Learned estimates of DFT results for real and hypothetical materials:

| compound | method | remark | energy of formation from the elements [eV atom⁻¹] |
|---|---|---|---|
| a-Al$_{0.54}$Nb$_{0.27}$Si$_{0.19}$O$_{1.865}$ | ML-r2SCAN+rVV10 | a learned potential made the glass | -3.0 |
| a-Ge$_{0.13}$As$_{0.6}$S$_{0.27}$ | ML-r2SCAN+rVV10 | a learned potential made the glass | 0.0 |
| amorphous Si83B17 oxynitride with 5% N | ML-r2SCAN+rVV10 | a learned potential made the glass | -2.8 |
| amorphous As25Ge11Te64 | ML-r2SCAN+rVV10 | a learned potential made the glass | 0.1 |
| a-Al$_{0.47}$Ti$_{0.4}$Ga$_{0.13}$O$_{1.7}$ | ML-r2SCAN+rVV10 | a learned potential made the glass | -3.1 |
| amorphous Sb19Si7Te68Se6 | ML-r2SCAN+rVV10 | a learned potential made the glass | 0.0 |
| a-H-C (43 at.% C, balance H, density 2.229 g/cm³) | ML-r2SCAN+rVV10 | a learned potential made the glass | 0.1 |
| amorphous Zr42Ga40W18 oxide | ML-r2SCAN+rVV10 | a learned potential made the glass | -2.7 |